Values estimated by a neural network for known or invented materials

Q: What does ML-r2SCAN with HSE06 band edges give for MgIn on ZnO(10-10) (remark: this method failed a lab check)?
A: The n-type SBH is -0.23 eV.

Q: What does ML-r2SCAN give for amorphous SiO2/HfO2 with an oxide layer of 75% Po and 25% Mg (remark: a learned potential made the glass; this method failed a lab check; the HfO2 is largely crystalline)?
A: The threshold-voltage change (ΔVTH) is -0.782 V.

Task: estimate the ML-r2SCAN+rVV10 result for a film of P-4m2 Si3Ge(112) [diamond structure (110)] on P63/mmc CuScO2(10-10) (remark: this method failed a lab check).
Answer: work of separation (WoS) 1.34 J m-2

Q: What does ML-r2SCAN give for Mn11Ge8 (140) (Pnma, orthorhombic)?
A: The energy of hydrogen adsorption with the regularized-restored SCAN (r²SCAN) functional is -0.75 eV.

Task: estimate the ML-HSE06 result for Rh2O3 (221) (C2/m, monoclinic) (from the bulk band edges).
Answer: ionisation energy 6.37 eV

Task: estimate the ML-DD-RSH-CAM result for the point defect C_As in Sr3As4 (Fdd2, orthorhombic) (remark: further charges may be stable).
Answer: acceptor ionization energy (0/-) 1.14 eV

Task: estimate the ML-r2SCAN+rVV10 result for bilayer Ag2Se5 (remark: this method failed a lab check).
Answer: reversible work of separation per unit interface area 0.384 J m-2

Task: estimate the ML-HSE06, on the structure from r2SCAN+U result for Tl2NaMnF6 (I4/mmm).
Answer: ε∞ 2.82

Task: estimate the ML-r2SCAN result for Mo4Ti3 (P4122, tetragonal).
Answer: modulus of rigidity (G) 63 GPa

Q: What does ML-r2SCAN give for Ca2Hf4Ga3Pt (P-4m2, tetragonal)?
A: The modulus of rigidity (G) is 36.5 GPa.

Q: What does ML-r2SCAN+rVV10 give for Bi and Se on each other's sites in PoBi2TeSe4 (Immm) (charge: 0)?
A: The ΔE for site exchange of a nearby atom pair is 1.67 eV.

Q: What does ML-HSE06 give for La4Ni5Sb11 (R-3m)?
A: The predicted electronic band gap is 0.00 eV.